Surrogate-model predictions

- Co2AlSi2(01-11) deposited on IrP3(100): ML-r2SCAN+rVV10 (remark: this method failed a lab check: work of separation) work of separation 2.1 J/m²
- GaGeTe(0001) deposited on rhombohedral Al2O3(0001): ML-r2SCAN+rVV10 work of separation 0.38 J/m²
- Zr9S2(101) deposited on InBi(102): ML-r2SCAN+rVV10 work of separation 2.42 J/m²
- Ni2Ge(100) deposited on LuNbO4(010): ML-r2SCAN+rVV10 (remark: this method failed a lab check: work of separation) work of separation 0.96 J/m²
- FeAl6(001) deposited on rhombohedral MoS2(0001): ML-r2SCAN+rVV10 (remark: this method failed a lab check: work of separation) work of separation 0.66 J/m²
- GaAs(110) deposited on Ag2SO4(011): ML-r2SCAN+rVV10 work of separation 1.1 J/m²
- HgIn(01-12) deposited on TiGe2(010): ML-r2SCAN+rVV10 work of separation 1.32 J/m²
- Ru(0001) deposited on V5Si3(100): ML-r2SCAN+rVV10 work of separation 5.28 J/m²